Estimated by a model fitted to DFT

According to surrogate HSE06, Be on In's site next to Si on In's site in bixbyite In2O3 (space group Ia-3) has a binding energy (positive if they attract) (between neutral defects) of 2.1 eV.
At the surrogate HSE06 level, the N_i defect directly beside the Sn_Hf substitutional defect in monoclinic HfO2 (space group P21/c) shows a pair binding energy at total charge -5 of -0.76 eV.
At the ML-HSE06 level, a complex of the Ba-on-B substitution and the B monovacancy at nearest-neighbour separation in h-BN (space group P63/mmc) shows a binding energy (attraction positive) for Ba_B(0) + v_B(0) → Ba_B–v_B(0) of 5.21 eV.
According to ML-HSE06, the B_Al-Be_i pair in θ-Al2O3 has a binding energy (positive if they attract) (B_Al(0) + Be_i(+2) → B_Al–Be_i(+2)) of 0.85 eV.
At the ML-estimated HSE06 level, the first-neighbour pair formed by substitutional Ag on the Al site and substitutional Si on the Al site in wurtzite AlN shows a binding energy at E_F = the conduction band's bottom of 1.09 eV.
According to ML-estimated HSE06, the nearest-neighbour configuration of K occupying one Zr site and a single Zn atom replacing Zr in monoclinic ZrO2 (space group P21/c) has a binding energy, neutral complex from neutral partners of 1.82 eV.
According to ML-predicted HSE06, the H_Si-P_Si pair in 4H-SiC (space group P63mc) has a fixed-charge binding energy (q = -1) of 1.13 eV.
According to estimated HSE, S on Si's site next to interstitial vanadium (V, which isn't a vacancy) in diamond cubic Si (space group Fd-3m) has an E_bind (neutral pair from neutral constituents, energy cost of separating the pair) of 1.65 eV.
According to ML-HSE06, an extra Li atom between lattice sites with Pd at a site normally held by Ge as its nearest neighbour in germanium has a binding energy (positive if they attract) (Fermi level at the valence band's top) of 0.22 eV.
At the estimated HSE06 level, Y on the Ga site beside substitutional Cd on the Ga sublattice in α-GaN shows a neutral-state association energy of 0.04 eV.
At the ML-HSE06 level, the nearest-neighbour pair of Ba on the Mo sublattice and Al at a site normally held by Mo in 2H-MoS2 (space group P63/mmc) shows an association energy for Al_Mo(-1) + Ba_Mo(0) + h⁺ → Al_Mo–Ba_Mo(0) of 1.58 eV.
According to estimated HSE06, Bi in place of one C atom paired with a Be_i interstitial in C (space group Fd-3m) has a binding energy with pair and constituents neutral of 1.63 eV.
According to ML-HSE06, the nearest-neighbour pair of N substituting for P and the As-on-In substitution in zinc-blende InP (space group F-43m) has a binding energy (positive if they attract) (As_In(+1) + N_P(0) → As_In–N_P(+1)) of 0.28 eV.
According to ML-HSE06, the first-neighbour pair formed by a single Mn atom replacing Zn and one Mg atom in place of a host Zn atom in wurtzite ZnO has a pair binding energy (Mg_Zn(0) + Mn_Zn(+1) → Mg_Zn–Mn_Zn(+1)) of 0.05 eV.
At the ML-HSE06 level, Ga on Zn's site next to W on Zn's site in InGaZnO4 (space group P2/m) (an ordered alloy) shows a binding energy with pair and constituents neutral of -0.21 eV.
At the ML-predicted HSE06 level, a Mn atom occupying a Ge site beside a Ga atom occupying a Ge site in rutile GeO2 shows a reaction energy gain for Ga_Ge(-1) + Mn_Ge(+2) → Ga_Ge–Mn_Ge(+1) of 0.97 eV.
At the estimated HSE06 level, the 1NN complex of the C interstitial with one Sr atom in place of a host Ga atom in β-Ga2O3 (space group C2/m) shows a binding energy (positive if they attract) (Sr_Ga(-1) + C_i(+1) → Sr_Ga–C_i(0)) of 0.58 eV.
According to ML-predicted HSE06, P in place of one Si atom beside As in place of one O atom in α-quartz SiO2 has an energy lowering upon pairing, As_O(+1) + P_Si(+1) → As_O–P_Si(+2) of -0.44 eV.
According to surrogate HSE06, Sb on W's site next to a vacancy of S in 2H-WS2 (space group P63/mmc) has a Fermi-level-dependent binding energy at mid-gap of 0.4 eV.
At the ML-HSE06 level, Ca on Zr's site next to W on Hf's site in HfZrO4 (space group Pc) (an ordered alloy) shows a binding energy for all-neutral constituents of 5.13 eV.